ML-r2SCAN gives ZnSiF₆ [R-3] (300 K) a 4ph percentage of the scattering rate of heat-carrying modes of 13.5.

ML-r2SCAN predicts that Ba₄GeP₄ [P-43n] (300 K) has a 4ph percentage of the scattering rate of heat-carrying modes of 4.46.

ML-r2SCAN predicts that Ba₄Nb₂CrWN₁₀ [C2/c] (300 K) has a 4ph percentage of the scattering rate of heat-carrying modes of 8.4.

ML-r2SCAN gives Ba₃As₃N₇ [P2/c] (300 K) a 4ph percentage of the scattering rate of heat-carrying modes of 7.6.

ML-r²SCAN+U predicts that SrCaGa₄O₈ [P2₁] (300 K) has a 4ph percentage of the scattering rate of heat-carrying modes of 20.5.

ML-r2SCAN gives LiAg₂SbS₄ [I-42m] (300 K) a 4ph percentage of the scattering rate of heat-carrying modes of 34.6.

ML-r²SCAN+U gives Ni2VO3 [Immm] (at 300 K) a 4ph percentage of the scattering rate of heat-carrying modes of 6.7.

ML-r²SCAN+rVV10 gives Ga₂Te₂S [Cc] (300 K) a 4ph percentage of the scattering rate of heat-carrying modes of 12.5.

ML-r2SCAN predicts that Ca₂SiO₄ [Pnma] (300 K) has a 4ph percentage of the scattering rate of heat-carrying modes of 4.07.

ML-r²SCAN+rVV10 gives SbOF [Pnma] (300 K) a 4ph percentage of the scattering rate of heat-carrying modes of 17.8.

ML-r²SCAN+rVV10 gives Cs2B2Se7 [C2/c] (at 300 K) a 4ph percentage of the scattering rate of heat-carrying modes of 12.1.

ML-r2SCAN predicts that CaTeO₄ [I4₁/a] (300 K) has a 4ph percentage of the scattering rate of heat-carrying modes of 6.3.